Learned estimates of DFT results for real and hypothetical materials (not first-principles results).

Formula & Method & Remark & Work of adhesion W_ad for rigid separation [J/m²] \\
\hline
a-SiO2 covered by Nb3Bi & ML-DFT-r2SCAN & a learned potential made the glass & 0.28 \\
a-Al2O3 covered by Rh3Ir & ML-DFT-r2SCAN & a learned potential made the glass & 1.37 \\
a-HfO2 covered by crystalline W3Ti, interfacial oxygen 7 nm⁻² & ML-DFT-r2SCAN & a learned potential made the glass & 3.22 \\
a-ZrO2 covered by crystalline Nb3Ta, interfacial oxygen 2 nm⁻² & ML-DFT-r2SCAN & a learned potential made the glass & 3.36 \\
crystalline NbZrN2 on amorphous HfO2 with 7 O/nm² between them & ML-DFT-r2SCAN & a learned potential made the glass & 4.44 \\
a-HfSiO4 covered by crystalline Zr3Hf & ML-DFT-r2SCAN & a learned potential made the glass & 3.15 \\
LuHf on amorphous HfSiO4 & ML-DFT-r2SCAN & a learned potential made the glass & 3.09 \\
largely disordered AlIr on amorphous ZrO2 & ML-DFT-r2SCAN & a learned potential made the glass & 3.27 \\